Ga3Si8GeIr8 (I4/mmm); ML-r2SCAN meta-GGA; intrinsic resistivity at 300 K: 28 micro-ohm cm
rhombohedral Ca3WO6 (R-3, rhombohedral), Er substitutional on Ca; ML-HSE06 hybrid DFT (remark: further charges may be stable; 4f levels left out); E(+/0) - E_VBM: 3.9 eV
orthorhombic BaPb4S5 (Immm, orthorhombic); ML-r2SCAN+rVV10; conduction-band effective mass: 0.28 m₀
CuAl2 on InGaP2(110); ML-r2SCAN meta-GGA; interfacial energy γ: 0.7 J m⁻²
a-(Ga2O3)0.389(ZnO)0.611; ML-r2SCAN meta-GGA (remark: a learned potential made the glass); static relative permittivity εr: 12
trigonal CuCoAlF6 (P-31c, trigonal); ML-r2SCAN+U; effective mass of holes: 18 m₀
a-(ZrO2)0.45(Al2O3)0.183(HfO2)0.367; ML-r2SCAN+rVV10 (remark: a learned potential made the glass); material density: 6.3 g/cm³
trigonal LaMo(PO4)2 (P-3m1, trigonal); ML-HSE06 hybrid DFT; estimated band gap: 3.9 eV
Sr2ZnAlO4F (Fmmm), at 300 K; ML-r2SCAN meta-GGA; κ_lat without phonon-isotope scattering: 2.1 W m⁻¹ K⁻¹
In0.0625Al0.1875Ga0.75N/Cd0.0625Zn0.9375O heterostructure, strained to GaN (10−10); ML-HSE06+SOC (remark: this method failed a lab check); valence-band edge of In0.0625Al0.1875Ga0.75N above that of Cd0.0625Zn0.9375O: -0.2 eV
LaInO3/Sr0.5Pb0.5HfO3 heterostructure, strained to NdScO3 (001); an ML model of a dielectric-dependent hybrid+SOC (remark: this method failed a lab check); conduction-band edge of Sr0.5Pb0.5HfO3 above that of LaInO3: -0.4 eV
monoclinic Ag2BiScS4 (P2/m, monoclinic); ML-r2SCAN meta-GGA; formation energy: -0.8 eV atom⁻¹